Predictions of a model fitted to DFT for real and hypothetical materials (not first-principles results)

ML-DFT-r2SCAN run on FrCa2Ta3O10 (P4/mmm, #123) finished: r2SCAN band gap before spin-orbit correction = 2.65 eV
ML-DFT-r2SCAN run on YRhB2O6 (P-1, #2) finished: r2SCAN band gap before spin-orbit correction = 1.98 eV
ML-DFT-r2SCAN run on Rb2PbCdF6 (Fm-3m, #225) finished: r2SCAN band gap before spin-orbit correction = 4.13 eV
ML-DFT-r2SCAN run on RbTlGa2Cl8 (I-4, #82) finished: r2SCAN band gap before spin-orbit correction = 4.75 eV
ML-DFT-r2SCAN run on Tl29H35NO6 (P1, #1) finished: r2SCAN band gap before spin-orbit correction = 1.05 eV
ML-DFT-r2SCAN run on zirconium tetrachloride (P2/c, #13) finished: r2SCAN band gap before spin-orbit correction = 3.88 eV
ML-DFT-r2SCAN run on C14H15N3OSe2 (P-1, #2) finished: r2SCAN band gap before spin-orbit correction = 2.38 eV
ML-DFT-r2SCAN run on SrReO4I (Pna2_1, #33) finished: r2SCAN band gap before spin-orbit correction = 2.36 eV
ML-DFT-r2SCAN run on C10H17Cl5ORuS2 (P-1, #2) finished: r2SCAN band gap before spin-orbit correction = 2.32 eV
ML-DFT-r2SCAN run on CsH10C10Te2O2I (C2, #5) finished: r2SCAN band gap before spin-orbit correction = 1.80 eV
ML-DFT-r2SCAN run on C16H13BrN2S2 (P-1) finished: r2SCAN band gap before spin-orbit correction = 2.93 eV
ML-DFT-r2SCAN run on Rb2OsI4Cl2 (I4/mmm) finished: r2SCAN band gap before spin-orbit correction = 0.57 eV
ML-DFT-r2SCAN run on rubidium niobate (R-3, #148) finished: r2SCAN band gap before spin-orbit correction = 4.42 eV
ML-DFT-r2SCAN run on C10H8Cu3Br3N2S (P-1, #2) finished: r2SCAN band gap before spin-orbit correction = 1.29 eV
ML-DFT-r2SCAN run on Ge29H35IO6 (P1, #1) finished: r2SCAN band gap before spin-orbit correction = 2.17 eV
ML-DFT-r2SCAN run on Bi2GaTaO7 (Imma, #74) finished: r2SCAN band gap before spin-orbit correction = 2.51 eV